Estimates from a network trained on simulations for known or invented materials (not calculations).

Formula	Theory	Remark	WF_eff [eV]
HfSiO4–NiTa interface, interfacial oxygen 7 nm⁻²	ML-r²SCAN	a learned potential made the glass; this method failed a lab check	4.73
ZrO2–Ga3Ba interface	ML-r²SCAN	a learned potential made the glass; this method failed a lab check	3.55